formula, symmetry, functional, cohesion energy calculated with SO coupling [eV atom⁻¹]
tetragonal Bi₂Sb, #139, ML-DFT (r2SCAN), 1.95
SrBiInS3, Pnma, ML-DFT (r2SCAN), 3.50
CuYZn2, I4/mmm, ML-DFT (r2SCAN), 2.99
Ca8NiCo2, C2/m, ML-DFT (r2SCAN), 2.70
Pt5Ge2, P4/mmm, ML-DFT (r2SCAN), 5.09
Mg12FeBi4Rh3, Amm2, ML-DFT (r2SCAN), 2.65
Li3PtS4, P2/c, ML-DFT (r2SCAN), 3.62
orthorhombic Al₆Mn₆Zr, #71, ML-DFT (r2SCAN), 3.85
TiNb2Ge2, P4/mbm, ML-DFT (r2SCAN), 5.59
Ra2HfO4, I4/mmm, ML-DFT (r2SCAN), 6.19
rhombohedral SnInI₃, #148, ML-r2SCAN+rVV10, 2.27
RbBiHg2Br8, P-1, ML-r2SCAN+rVV10, 2.08
orthorhombic AuRh₂La₂, #65, ML-DFT (r2SCAN), 5.14
F4IrPt, C2/c, ML-DFT (r2SCAN), 3.79
cubic Ga₂₀Sb₁₅As₃N₂, #215, ML-r2SCAN+rVV10, 3.15
orthorhombic PdAuAg₁₄, #38, ML-DFT (r2SCAN), 3.01